{"formula": "Ag7Ga", "sg": "Fm-3m, No. 225", "xc": "ML-r²SCAN", "predicted band gap [eV]": 0.0}
{"formula": "Ba2InLaO6", "sg": "R-3", "xc": "ML-r²SCAN", "hole mass [m_e]": 2.6}
{"formula": "AgMg(110) on ZnO(10−10) (wurtzite structure)", "xc": "ML-r2SCAN+rVV10 with HSE06 band edges", "electron barrier [eV]": -0.1}
{"formula": "Y2MoO6", "sg": "P321, No. 150", "xc": "ML-r²SCAN", "formation energy [eV per atom]": -3.1}
{"formula": "HfMoN", "sg": "P4/nmm, No. 129", "xc": "ML-PBEsol with spin–orbit coupling", "resistivity at 300 K [μΩ cm]": 16}
{"formula": "Ac3AlS6", "sg": "Cmc21", "case": "(010) surface", "xc": "ML-r²SCAN", "surface energy [J/m²]": 0.7}
{"formula": "NaZrSe2", "sg": "I41/amd", "case": "(001) surface", "xc": "ML-r²SCAN", "work function [eV]": 3.3}
{"formula": "Ta2Pt3S8", "sg": "Pbam, No. 55", "case": "S monovacancy, in the growth that favours it most", "xc": "ML-r2SCAN with HSE06 band edges", "remark": "further charges may be stable", "formation energy with Fermi level in mid gap [eV]": 1.5}